compound & symmetry & case & theory & remark & result \\
\hline
ML MoSi$_{2}$N$_{4}$ in contact with TiC(100) & - & - & ML-r2SCAN+rVV10 with HSE06 band edges & this method failed a lab check & Schottky barrier Φ$_{n}$ 0.77 eV \\
film of ScNi$_{2}$ on GaN(000$\bar{1}$) & - & - & ML-r2SCAN with HSE06 band edges & this method failed a lab check & Schottky barrier Φ$_{n}$ 0.32 eV \\
tetragonal Mg$_{4}$Be$_{2}$B$_{3}$Ir$_{10}$N & P4/mbm & - & ML-r²SCAN & - & rigidity modulus 121 GPa \\
VAuAsO6 & P42nm, tetragonal & T = 300 K & ML-r2SCAN+U & - & isotope-pure lattice thermal conductivity (LTC) 10.2 W/m-K \\